Machine-learning estimates, not calculations

{"formula": "CdTe", "case": "Au_i diffusion, charge state -1", "xc": "estimated r²SCAN", "migration barrier [eV]": 0.76}
{"formula": "monoclinic ZrO2", "sg": "#14", "case": "Ru_i diffusion, charge state 0", "xc": "estimated r²SCAN", "migration barrier [eV]": 2.51}
{"formula": "BN", "sg": "P63/mmc", "case": "Br migration by the interstitial mechanism, hexagonal, charge +3", "xc": "ML-r²SCAN", "migration barrier [eV]": 0.68}
{"formula": "SiC", "sg": "F-43m", "case": "H migration by the vacancy mechanism, 3C, on C's site, paired with a vacancy of C, charge +1", "xc": "ML-estimated r²SCAN", "migration barrier [eV]": 2.79}
{"formula": "Ge", "sg": "Fd-3m", "case": "Sn migration by the vacancy mechanism, diamond-cubic, on Ge's site, paired with a vacancy of Ge, charge 0", "xc": "ML-HSE06", "migration barrier [eV]": 1.07}
{"formula": "tetragonal SrTiO3", "sg": "#140", "case": "Ni_i diffusion, charge state +2", "xc": "ML-predicted HSE06", "migration barrier [eV]": 1.97}
{"formula": "bulk 2H-WS2", "sg": "#194", "case": "Ta_i diffusion, charge state +1", "xc": "surrogate HSE06", "migration barrier [eV]": 1.35}
{"formula": "Y2O3", "sg": "Ia-3", "case": "I migration by the vacancy mechanism, bixbyite, on O's site, paired with a vacancy of O, charge +3", "xc": "ML-estimated r²SCAN", "migration barrier [eV]": 2.18}
{"formula": "α-quartz SiO2", "sg": "#154", "case": "Ga_i diffusion, charge state +3", "xc": "estimated HSE06", "migration barrier [eV]": 0.19}
{"formula": "GaAs", "case": "Cr_i diffusion, charge state 0", "xc": "estimated HSE06", "migration barrier [eV]": 0.59}
{"formula": "rhombohedral YOF", "sg": "#166", "case": "Sn_i diffusion, charge state 0", "xc": "ML-estimated r²SCAN", "migration barrier [eV]": 1.58}
{"formula": "bixbyite Sc2O3", "sg": "#206", "case": "Cu_i diffusion, charge state +1", "xc": "surrogate r²SCAN", "migration barrier [eV]": 0.78}